In place of calculations or measurements, all entries below give a machine-learned model's estimate of what the named method would yield. Some random noise has been added.

In the surrogate r2SCAN description of Al at an interstitial site in the interfacial region of Pt5Ga3/Si(001) (remark: an idealized interface), the segregation energy per dopant atom is -2.50 eV.
The short answer is that the surrogate r2SCAN segregation energy (minimum dopant energy over interface sites minus its energy within the semiconductor) for the Ga_Ge substitutional defect at the buried interface of MoSi2-covered Ge(110) (remark: an idealized interface) is -0.40 eV.
For the In/SiGe(001) heterointerface hosting a single O interstitial (remark: an idealized interface), the surrogate r2SCAN best-site segregation energy is -0.6 eV.
We report the surrogate r2SCAN bulk-to-interface segregation energy for an interface between ScB2 (relaxed from COD 1510831) and Si(001) containing the Te_Si substitutional defect (remark: an idealized interface) as -2.0 eV.
Entry for amorphous SiO2 on Si(001) with an extra Na atom between lattice sites at the interface (remark: an idealized interface; a learned potential made the glass): surrogate r2SCAN dopant segregation energy = about -3.6 eV.
With surrogate r2SCAN, the segregation energy (best interface site versus semiconductor bulk, negative values favour pile-up) for Bi at a site normally held by Si at the Si(001) face beneath a layer of V3Ge (remark: an idealized interface) is -1.0 eV.
